Output of a DFT surrogate (not calculations).

ML-DFT-HSE06 predicts that amorphous Si44Mg36Y20 oxide (remark: a learned potential made the glass) has an estimated band gap including tail states of 5.52 eV. ML-DFT-HSE06 predicts that amorphous Ta62Si21Al17 oxide (remark: a learned potential made the glass) has an estimated band gap including tail states of 4.78 eV. ML-DFT-HSE06 gives amorphous Al69Si29Ti2 oxynitride with 26% N (remark: a learned potential made the glass) an estimated band gap including tail states of 3.92 eV. ML-DFT-r2SCAN gives amorphous Si46Ti40La14 oxide (remark: a learned potential made the glass) an estimated band gap including tail states of 3.20 eV. ML-DFT-r2SCAN predicts that amorphous Si56Al37Ti7 oxide (remark: a learned potential made the glass) has an estimated band gap including tail states of 3.23 eV. ML-r2SCAN+D3 predicts that amorphous Ge–Sb–Se (26 at.% Ge, 7 at.% Sb and 67 at.% Se) (remark: a learned potential made the glass) has an estimated bandgap energy with band tails omitted of 1.73 eV. ML-DFT-r2SCAN gives amorphous Mg58Si42 oxide (remark: a learned potential made the glass) an estimated band gap including tail states of 4.18 eV. ML-DFT-r2SCAN gives amorphous Si63Ta34Ti3 oxide (remark: a learned potential made the glass) an estimated band gap including tail states of 3.99 eV. ML-DFT-HSE06 predicts that amorphous SiYOx (Si:Y = 50:50) (remark: a learned potential made the glass) has an estimated band gap including tail states of 5.69 eV. ML-r2SCAN+D3 predicts that amorphous Sb8Ge11As3O78 (remark: a learned potential made the glass) has an estimated bandgap energy with band tails omitted of 3.06 eV. ML-DFT-HSE06 predicts that amorphous LaSiTiOx (La:Si:Ti = 65:31:4) (remark: a learned potential made the glass) has an estimated band gap including tail states of 5.26 eV. ML-DFT-HSE06 gives amorphous Al56Cd20Si17Ti7 oxide (remark: a learned potential made the glass) an estimated band gap including tail states of 4.63 eV. ML-DFT-HSE06 gives amorphous Si-Ti-O (cation ratio Si:Ti = 77:23) (remark: a learned potential made the glass) an estimated band gap including tail states of 5.03 eV. ML-DFT-HSE06 gives amorphous Si41S30Al29 oxide (remark: a learned potential made the glass) an estimated band gap including tail states of 5.96 eV. ML-DFT-r2SCAN predicts that amorphous Si55Sr41Y4 oxynitride with 20% N (remark: a learned potential made the glass) has an estimated band gap including tail states of 3.38 eV. ML-DFT-r2SCAN predicts that amorphous silicon aluminum titanium oxide (Al/(Si+Al+Ti) = 0.13, Ti/(Si+Al+Ti) = 0.08) (remark: a learned potential made the glass) has an estimated band gap including tail states of 3.48 eV. ML-DFT-HSE06 predicts that amorphous silicon tantalum oxide (Ta/(Si+Ta) = 0.11) (remark: a learned potential made the glass) has an estimated band gap including tail states of 5.83 eV. ML-DFT-HSE06 predicts that amorphous As86Ti14 oxynitride with 22% N (remark: a learned potential made the glass) has an estimated band gap including tail states of 3.05 eV. ML-r2SCAN+D3 gives amorphous Si–As–Se–S (12 at.% Si, 23 at.% As, 40 at.% Se and 25 at.% S) (remark: a learned potential made the glass) an estimated bandgap energy with band tails omitted of 2.05 eV. ML-r2SCAN+D3 predicts that amorphous Ge–Se–S (18 at.% Ge, 73 at.% Se and 9 at.% S) (remark: a learned potential made the glass) has an estimated bandgap energy with band tails omitted of 1.81 eV. ML-DFT-HSE06 predicts that amorphous AlLaTaOx (Al:La:Ta = 52:36:12) (remark: a learned potential made the glass) has an estimated band gap including tail states of 5.30 eV. ML-DFT-HSE06 gives amorphous Ge–Te–S (14 at.% Ge, 13 at.% Te and 73 at.% S) (remark: a learned potential made the glass) an estimated bandgap energy with band tails omitted of 2.51 eV. ML-DFT-r2SCAN gives amorphous Ge-O-N (N/(N+O) = 0.28) (remark: a learned potential made the glass) an estimated band gap including tail states of 2.57 eV. ML-DFT-HSE06 gives amorphous Ga13Sb6Se60Te21 (remark: a learned potential made the glass) an estimated bandgap energy with band tails omitted of 1.48 eV.